Values estimated by a neural network for possibly hypothetical materials

Task: estimate the ML-r²SCAN+rVV10 result for NiSnP2S6 in R3.
Answer: bulk modulus 29.5 GPa